Estimates for ideal, clean interfaces

With estimated r2SCAN+rVV10, we obtain for P6₃/mmc MoSe₂(0001) with a Fd3̄m LuRh₂(111) overlayer (remark: this method failed a lab check: work of separation) an ideal work of separation (W_sep) of 1.4 J m-2.
Calculations on P-3m1 Ta2C(10-10) on Cmcm InVO4(011) with estimated r2SCAN+rVV10 (remark: this method failed a lab check: work of separation) yield an ideal work of separation (W_sep) of 3.1 J m-2.
With estimated r2SCAN+rVV10, we obtain for Fd3̄m ZnAl₂O₄(110) with a Pm3̄m MgPd(110) overlayer (remark: this method failed a lab check: work of separation) an ideal work of separation (W_sep) of 1.5 J m-2.
With estimated r2SCAN+rVV10, we obtain for Pm3̄m CoAl(100) with an I4/mmm SrGa₄(101) overlayer an ideal work of separation (W_sep) of 4.4 J m-2.
Calculations on Pm-3m LaPb3(100) on Im-3m K(100) with estimated r2SCAN+rVV10 yield an ideal work of separation (W_sep) of 0.7 J m-2.
With estimated r2SCAN+rVV10, we obtain for P6₃22 BaAl₂O₄(0001) with a C2/m Sc₂Si₂O₇(110) overlayer an ideal work of separation (W_sep) of 1.5 J m-2.
With estimated r2SCAN+rVV10, we obtain for P6222 NbGe2(0001) on R-3m GeSb2Te4(0001) (remark: this method failed a lab check: work of separation) an ideal work of separation (W_sep) of 1 J m-2.
Calculations on Fm3̄m Ir(110) with a Fd3̄m SrPd₂(100) overlayer with estimated r2SCAN+rVV10 yield an ideal work of separation (W_sep) of 3.4 J m-2.
With estimated r2SCAN+rVV10, we obtain for Fd-3m YNi2(100) on Pm-3m VRh3(100) an ideal work of separation (W_sep) of 4 J m-2.
Calculations on Pm-3m NdZn(110) on P63mc CdSe(11-20) with estimated r2SCAN+rVV10 (remark: this method failed a lab check: work of separation) yield an ideal work of separation (W_sep) of 1.4 J m-2.
With estimated r2SCAN+rVV10, we obtain for R3̄m PtTe(0001) with a Fm3̄m VN(100) overlayer an ideal work of separation (W_sep) of 0.9 J m-2.
With estimated r2SCAN+rVV10, we obtain for Pm3̄n Mo₃Si(111) with a R3̄m PtCoO₂(0001) overlayer an ideal work of separation (W_sep) of 5.9 J m-2.
Calculations on LaInO₃(100) (orthorhombic perovskite structure) with a Zn(0001) overlayer with estimated r2SCAN+rVV10 (remark: this method failed a lab check: a work of adhesion's change between two substrates) yield a separation work of 1.1 J m-2.
With estimated r2SCAN+rVV10, we obtain for I4₁/amd LuVO₄(110) with a Cmc2₁ MoP₂(010) overlayer (remark: this method failed a lab check: work of separation) an ideal work of separation (W_sep) of 0.6 J m-2.
With estimated r2SCAN+rVV10, we obtain for Fm3̄m LaS(100) with a Fd3̄m LaNi₂(100) overlayer an ideal work of separation (W_sep) of 1.5 J m-2.
Calculations on P6̄2m Pt₂Ge(101̄0) with a P6₃/mmc PtSn(101̄0) overlayer with estimated r2SCAN+rVV10 yield an ideal work of separation (W_sep) of 2.2 J m-2.